This document contains no calculations or measurements, only machine-learned estimates of what each named method would give. Some random noise has been added.

We report the ML-predicted r2SCAN interface segregation energy for the C_i defect at the plane of contact between BaGe6 and Si(110) (remark: an idealized interface) as -1.00 eV.
Next is one fluorine atom in an interstitial position at the plane of contact between Zn and Ge(001) (remark: an idealized interface), where ML-predicted r2SCAN puts the best-site segregation energy (interface minus semiconductor interior) at -1.18 eV.
This section concerns a single manganese interstitial at the interface that SiGe(001) forms with Cr3Ge (remark: an idealized interface), whose dopant segregation energy (best interface site relative to the semiconductor interior, negative if the interface is preferred) in ML-predicted r2SCAN is -3.31 eV.
Based on ML-predicted r2SCAN, the dopant segregation energy for an extra cobalt atom between lattice sites sitting between the Y5Si3 film and the Ge(001) surface (remark: an idealized interface) is estimated at -2.15 eV.
Turning to an extra silver atom between lattice sites where WNi4 meets Si(111) (remark: an idealized interface), the ML-predicted r2SCAN interface segregation energy (referenced to the dopant inside the semiconductor, negative if the best interface site attracts it) amounts to -2.0 eV.
